Machine-learning estimates, not calculations

Q: What does estimated r²SCAN+rVV10 give for tetragonal MnF<sub>2</sub>(100) on a rhombohedral AgScO<sub>2</sub>(01-12) substrate?
A: The interface separation energy is 0.81 J/m².

Task: estimate the estimated r²SCAN+rVV10 result for hexagonal Co(0001) on a hexagonal ZrB<sub>2</sub>(0001) substrate.
Answer: interface separation energy 5.11 J/m²

Q: What does estimated r²SCAN+rVV10 give for L12 ThRh<sub>3</sub>(100) on a L12 VIr<sub>3</sub>(100) substrate?
A: The interface separation energy is 6.07 J/m².

Q: What does estimated r²SCAN+rVV10 give for P4/mbm V3B2(110) on P6/mmm CoSn(20-21)?
A: The interface separation energy is 4.3 J/m².

Q: What does estimated r²SCAN+rVV10 give for cubic GaAs(111)B on a rhombohedral NaYS<sub>2</sub>(0001) substrate?
A: The interface separation energy is 0.78 J/m².

Q: What does estimated r²SCAN+rVV10 give for rhombohedral Ti<sub>5</sub>Al<sub>2</sub>C<sub>3</sub>(0001) on a trigonal Pr<sub>2</sub>O<sub>2</sub>Se(0001) substrate (remark: this method failed a lab check: work of separation)?
A: The interface separation energy is 2.25 J/m².

Task: estimate the estimated r²SCAN+rVV10 result for Cu3Au-type PaIr<sub>3</sub>(110) on an orthorhombic Sb<sub>2</sub>Se<sub>3</sub>(100) substrate (remark: this method failed a lab check: work of separation).
Answer: interface separation energy 2.38 J/m²

Task: estimate the estimated r²SCAN+rVV10 result for Pu2C3-type Y<sub>2</sub>C<sub>3</sub>(100) on a bcc K(100) substrate.
Answer: interface separation energy 0.71 J/m²